# Learned estimates of DFT results for real and hypothetical materials (not simulated directly)

compound & symmetry & method & F$_{vib}$(200 K) [meV per atom] \\
\hline
Y3Hf2ZrAg3Se12 & Imma & ML-r²SCAN+rVV10 & -7.9 \\
BPtF6 & P-1 & ML-r2SCAN & 57.4 \\
Sc$_7$Ga(AsO$_4$)$_8$ & P-4m2, tetragonal & ML-r2SCAN & 69.7 \\
ZnRh$_2$Te$_4$ & Fd-3m, cubic & ML-r²SCAN+rVV10 & 1.1 \\
Sc$_2$CoOs$_3$ & P6$_3$/mmc, hexagonal & ML-r2SCAN & 7.0 \\
Rb$_3$BiSe$_3$ & C2/m, monoclinic & ML-r2SCAN & -32.4 \\
BaLaYAg$_2$Te$_5$ & P2$_1$2$_1$2$_1$, orthorhombic & ML-r2SCAN & -25.9 \\
Mg$_2$ThSe$_4$ & P31m, trigonal & ML-r2SCAN & -0.6 \\
PbNi$_3$B & P4mm, tetragonal & ML-r2SCAN & 20.9 \\
Fe$_4$Ni$_3$Bi$_{20}$Te$_6$ & P312, trigonal & ML-r2SCAN & -27.2 \\
TiMnFeB$_4$ & C2, monoclinic & ML-r2SCAN & 80.8 \\
MnNi2Se2S4 & C2/c & ML-r2SCAN & 23.2 \\
LiFr$_3$F$_6$ & Fm-3m, cubic & ML-r2SCAN & -5.1 \\
La$_4$CuAl$_3$O$_{12}$ & R-3c, rhombohedral & ML-r2SCAN & 57.0 \\
CsTi2F7 & P2/c & ML-r²SCAN+U+rVV10 & 32.6 \\
In$_3$AgSnSe$_7$ & P6$_3$, hexagonal & ML-r²SCAN+rVV10 & -11.0 \\
NaAg2LaP2 & P-3m1 & ML-r2SCAN & -0.5 \\
Ba$_2$ZnN$_2$ & I4/mmm, tetragonal & ML-r2SCAN & 12.4 \\
Mg2V2O7 & C2/m & ML-r2SCAN & 65.2 \\
La$_3$Ta$_2$V$_3$Cr$_2$O$_{17}$ & P321, trigonal & ML-r²SCAN+U & 55.9 \\
MnAu$_2$Se & P2$_1$/m, monoclinic & ML-r²SCAN+rVV10 & -19.4 \\
Hf$_{15}$TaNi$_3$Sn$_6$ & P4/mmm, tetragonal & ML-r2SCAN & -9.2 \\
Ag$_2$MgS$_2$ & P-3m1, trigonal & ML-r²SCAN+U & -2.4 \\
Li3CuO3 & P42/mnm & ML-r2SCAN & 68.9 \\
K$_3$Cr(O$_2$)$_4$ & I-42m, tetragonal & ML-r2SCAN & 46.9 \\
TiIn7 & I4/mmm & ML-r2SCAN & -25.5 \\
KNiBr3 & P63/mmc & ML-r²SCAN+U+rVV10 & -18.2 \\
PbB$_4$O$_7$ & Pmn2$_1$, orthorhombic & ML-r2SCAN & 112.1 \\
CaMg4Si3 & P4/mmm & ML-r2SCAN & 27.0 \\
La3LiSnSe7 & P63 & ML-r²SCAN+rVV10 & -3.9 \\
Co$_2$(SO$_4$)$_3$ & R-3, rhombohedral & ML-r²SCAN+U & 85.3 \\
Cr(BiF$_4$)$_2$ & C2/c, monoclinic & ML-r²SCAN+U & 21.7 \\